Within ML-r2SCAN with HSE06's shift, a-S-In-Te-Ge (16 at.% In, 9 at.% Te and 5 at.% Ge, balance S) (remark: a learned potential made the glass; this method failed a lab check) is found to have a predicted E_g (Tauc) of 1.53 eV.
Within ML-r2SCAN with HSE06's shift, a-Sn-Al-O (cation ratio Sn:Al = 88:12) (remark: a learned potential made the glass; this method failed a lab check) is found to have a predicted E_g (Tauc) of 2.33 eV.
amorphous Mo56Hf44 oxynitride with 11% N was studied in ML-r2SCAN with HSE06's shift (remark: a learned potential made the glass; this method failed a lab check), where its predicted E_g (Tauc) equals 3.61 eV.
Within ML-r2SCAN with HSE06's shift, a-(Ta0.5P0.5)2O5 (remark: a learned potential made the glass; this method failed a lab check) is found to have a predicted E_g (Tauc) of 4.79 eV.